Estimates for ideal, clean interfaces

Formula, Method, Remark, W_sep [J m⁻²]
Fm-3m Pb(111) on P4/mbm Hf3Si2(100), surrogate r2SCAN+rVV10, -, 2.08
BAs (110)/BaHCl (001), surrogate r2SCAN+rVV10, -, 0.25
CaAg (111)/Cd (10-10), surrogate r2SCAN+rVV10, -, 1.57
HfSi (110)/BaCu4S3 (010), surrogate r2SCAN+rVV10, this method failed a lab check: work of separation, 1.29
F-43m ScAuSn(110) on I-42m Cu2CdGeTe4(001), surrogate r2SCAN+rVV10, -, 1.33
LaSF (101)/LiF (100), surrogate r2SCAN+rVV10, -, 0.25
F-43m CuI(110) on I-42d CuGaS2(110), surrogate r2SCAN+rVV10, -, 0.34
Pnma IrGe(001) on P-6m2 InSe(0001), surrogate r2SCAN+rVV10, this method failed a lab check: work of separation, 0.48
NdGa2 (10-12)/PtGeSe (100), surrogate r2SCAN+rVV10, this method failed a lab check: work of separation, 2.17
PdAs2 (110)/Li (110), surrogate r2SCAN+rVV10, -, 2.29
SrN2O6 (100)/La2Sn2O7 (100), surrogate r2SCAN+rVV10, -, 0.79
Ca2Ge (100)/Al4C3 (0001), surrogate r2SCAN+rVV10, -, 0.73